1. ScRhAs$_{2}$ in P4/nmm: ML-r²SCAN average sound velocity 2.98 km/s
2. TlGaBr$_{3}$ in P2$_{1}$/c: ML-DD-r²SCANH with spin-orbit coupling DD-r2SCANH minimum direct gap minus fundamental gap 0.060 eV
3. MoSe$_{2}$ in P6$_{3}$/mmc, point defect Rh$_{Mo}$: ML-r²SCAN+rVV10 with HSE06 band edges (remark: further charges may be stable) (0/+) level's depth below the conduction band minimum 1.13 eV
4. SrAgIn$_{3}$ in P2$_{1}$/m: ML-r²SCAN ε$_{2}$ at 1.25 eV excluding the intraband (Drude) term 34.4
5. Ca$_{2}$Pd$_{4}$Ge$_{3}$Ga in P-4m2: ML-r²SCAN color coordinate L* 86.4
6. CsPbPrI6 in P312: ML-r²SCAN+rVV10 E$_{coh}$ with spin-orbit coupling 2.84 eV/atom
7. Tb$_{3}$LiO$_{6}$ in P2/m, at 300 kelvin: ML-r²SCAN thermal-conductivity-weighted median phonon lifetime 9.6 ps
8. Gd$_{7}$Cu$_{16}$TaO$_{32}$ in C2: ML-r²SCAN+U and HSE06 largest shear piezoelectric strain coefficient 4.6 pC/N
9. Cr$_{2}$Ni$_{9}$Ga in P4/mmm: ML-r²SCAN J$_{s}$ 0.319 T
10. La$_{2}$CaPt$_{4}$Sn$_{3}$ in P-4m2: ML-r²SCAN R at the reflectance dip 37.7 %
11. Na$_{4}$TaNb$_{3}$S$_{12}$ in C2/m, at 300 kelvin: ML-r²SCAN median group velocity of heat-carrying phonons 2.18 km/s
12. Sc$_{4}$Be$_{6}$Zn$_{3}$Mo$_{2}$N$_{14}$ in Imm2: ML-r²SCAN IR intensity of the most intense mode 4894 km/mol